Within ML-DFT-r2SCAN, ZrTi2Pd4Sb4 (I-42m) is found to have an electron effective mass of 1.22 mₑ. bcc Ta (110) on cubic BaSe (100) was studied in ML-r2SCAN+rVV10 with HSE06 band edges (remark: this method failed a lab check), where its Schottky barrier to the conduction band equals 0.06 eV. Within ML-r2SCAN+rVV10, non-crystalline Nb2O5-B2O3-TiO2-In2O3 (molar ratio 43.6:17.1:29.1:10.3) (remark: a learned potential made the glass) is found to have a tensile modulus of 75 GPa. Within ML-DFT-r2SCAN, one silicon and one carbon atom with their lattice sites swapped in Mn4AuSiC2 (P-6m2) (charge: 0) is found to have a formation energy of a close antisite pair of 1.64 eV.